Estimated by a model fitted to DFT

C2/m Ga2O3(100) on I-42d CuGaSe2(101) / estimated r²SCAN+rVV10 / ideal work of separation (W_sep) 0.41 J/m²
orthorhombic SrSn(010)/tetragonal MoO2(100) interface / estimated r²SCAN+rVV10 / ideal work of separation (W_sep) 1.58 J/m²
P4/mbm Ta3B2(100) on Immm Ti3B4(001) / estimated r²SCAN+rVV10 / ideal work of separation (W_sep) 4.46 J/m²
Pm-3m LaSn3(111) on P6/mmm LaGa2(0001) / estimated r²SCAN+rVV10 / ideal work of separation (W_sep) 2.01 J/m²
cubic LaNi2(111)/cubic TmAu(100) interface / estimated r²SCAN+rVV10 / ideal work of separation (W_sep) 2.67 J/m²
face-centered cubic Au(100)/cubic BeSe(110) interface / estimated r²SCAN+rVV10 (remark: this method failed a lab check: work of separation) / ideal work of separation (W_sep) 0.78 J/m²
rhombohedral RbSmS2(0001)/hexagonal MoTe2(0001) interface / estimated r²SCAN+rVV10 / ideal work of separation (W_sep) 0.24 J/m²
layered perovskite Ca3Ti2O7(110)/trigonal Rb2PtC2(10-10) interface / estimated r²SCAN+rVV10 / ideal work of separation (W_sep) 0.73 J/m²